Estimated by a model fitted to DFT

1. hexagonal MoC(10-10) on top of monoclinic TlAsS2(001): estimated r²SCAN+rVV10 (remark: this method failed a lab check: work of separation) work of separation (WoS) 0.7 J m-2
2. tetragonal Pt3Ge(112) on top of cubic Pd3Sn(110): estimated r²SCAN+rVV10 work of separation (WoS) 3.4 J m-2
3. P4/nmm Ta2Se(001) on Fm-3m Ir(110): estimated r²SCAN+rVV10 work of separation (WoS) 1.7 J m-2
4. hexagonal Ti3Al(10-10) on top of tetragonal BaTe2(100): estimated r²SCAN+rVV10 (remark: this method failed a lab check: work of separation) work of separation (WoS) 2.1 J m-2
5. tetragonal Hf3Te2(001) on top of tetragonal V3B2(100): estimated r²SCAN+rVV10 work of separation (WoS) 1.5 J m-2
6. rhombohedral PdCoO2(0001) on top of cubic ZrIr3(111): estimated r²SCAN+rVV10 work of separation (WoS) 5.5 J m-2
7. cubic PdCu3(100) on top of cubic CuS2(100): estimated r²SCAN+rVV10 work of separation (WoS) 1.9 J m-2
8. P6/mmm CoSn(10-10) on Pnnm CuSe2(001): estimated r²SCAN+rVV10 work of separation (WoS) 1.9 J m-2
9. cubic CoSi(111) on top of hexagonal Ta2GaC(0001): estimated r²SCAN+rVV10 work of separation (WoS) 5.3 J m-2
10. cubic CaF2(111) on top of rhombohedral Bi2Te3(0001): estimated r²SCAN+rVV10 work of separation (WoS) 0.2 J m-2
11. rhombohedral LaAlO3(10-14) on top of cubic PbS(100): estimated r²SCAN+rVV10 work of separation (WoS) 0.8 J m-2
12. Ir(001)/O-terminated PtCoO2(0001): estimated r²SCAN+rVV10 (remark: this method has passed no lab check, and failed one on pairs that react) interfacial cleavage energy 2.8 J m-2
13. Cmcm ZrGe2(010) on P4/mmm NbRu(111): estimated r²SCAN+rVV10 work of separation (WoS) 4.2 J m-2
14. cubic Au(100) on top of orthorhombic LaYO3(100): estimated r²SCAN+rVV10 (remark: this method failed a lab check: work of separation) work of separation (WoS) 1.1 J m-2
15. cubic Rh(100) on top of tetragonal TaMoN(001): estimated r²SCAN+rVV10 work of separation (WoS) 3.2 J m-2
16. orthorhombic CdUO4(010) on top of tetragonal CuGaS2(103): estimated r²SCAN+rVV10 work of separation (WoS) 0.8 J m-2
17. hexagonal Hf5Si3(10-10) on top of orthorhombic SrTa2O6(100): estimated r²SCAN+rVV10 (remark: this method failed a lab check: work of separation) work of separation (WoS) 2.1 J m-2
18. monoclinic HfSe3(101) on top of trigonal Er2O2Se(0001): estimated r²SCAN+rVV10 work of separation (WoS) 0.5 J m-2
19. orthorhombic Ge2ON2(110) on top of hexagonal ZnO(11-20): estimated r²SCAN+rVV10 work of separation (WoS) 2.3 J m-2
20. orthorhombic Pd3Te2(010) on top of cubic Rb2S(110): estimated r²SCAN+rVV10 (remark: this method failed a lab check: work of separation) work of separation (WoS) 0.8 J m-2
21. orthorhombic PdSi(101) on top of trigonal Ge2As2Te5(0001): estimated r²SCAN+rVV10 (remark: this method failed a lab check: work of separation) work of separation (WoS) 1 J m-2
22. tetragonal Co2B(110) on top of cubic LiF(100): estimated r²SCAN+rVV10 (remark: this method failed a lab check: work of separation) work of separation (WoS) 0.6 J m-2
23. cubic Y2C3(110) on top of cubic LiZnP(110): estimated r²SCAN+rVV10 (remark: this method failed a lab check: work of separation) work of separation (WoS) 1.8 J m-2
24. orthorhombic Nb5B6(010) on top of trigonal HfSe2(0001): estimated r²SCAN+rVV10 (remark: this method failed a lab check: work of separation) work of separation (WoS) 1.8 J m-2